compound; theory; remark; Ec − EF at the interface [eV]
tetragonal Ta4N5(100)/X1-La2SiO5(100); ML-r²SCAN+rVV10 with HSE06 band edges; this method failed a lab check; 1.83
orthorhombic copper germanium telluride (010)/cubic zinc diselenide (100); ML-r²SCAN+rVV10 with HSE06 band edges; this method failed a lab check; 1.06
fcc copper(111)/Bi12SiSe20(110) (I23); ML-r²SCAN+rVV10 with HSE06 band edges; this method failed a lab check; 0.09
cubic cobalt monosilicide (100)/trigonal calcium magnesium nitride (10-11); ML-r²SCAN+rVV10 with HSE06 band edges; this method failed a lab check; 1.85
hexagonal rhenium(10-10)/orthorhombic thallium(III) fluoride (010); ML-r²SCAN+rVV10 with HSE06 band edges; this method failed a lab check; -0.65
fcc silver(111)/cubic lithium sulfide (111); ML-r²SCAN+rVV10 with HSE06 band edges; this method failed a lab check; 2.14
bcc tungsten(100)/tetragonal barium ditelluride (112); ML-r²SCAN+rVV10 with HSE06 band edges; this method failed a lab check; 0.55
P-3m1 Ta2C(0001) on F-43m SiGe(110); ML-r²SCAN+rVV10 with HSE06 band edges; this method failed a lab check; 0.61